Estimated by a model fitted to DFT

At the surrogate HSE06 level, a Lu$_\text{Zr}$-C$_\text{O}$ pair in m-zirconium oxide shows a binding energy (positive if they attract) (Fermi level at the host's own trapped hole's level) of 0.91 eV.
At the ML-predicted HSE06 level, a Be$_\text{i}$-Ti$_\text{Hf}$ pair in baddeleyite-type hafnium dioxide shows a binding energy (positive if they attract) (Ti_Hf(-2) + Be_i(0) → Ti_Hf–Be_i(-2)) of 0.4 eV.